A fitted model's guesses for real and hypothetical materials (not calculations):

an ML model of the study of a defect (r2SCAN, against HSE06's band edges) predicts that Si_i in YGaO3 (space group #161) (remark: further charges may be stable) has an E_f(defect) at EF = (EV + EC)/2 for the most favorable chemical potentials of 2.70 eV.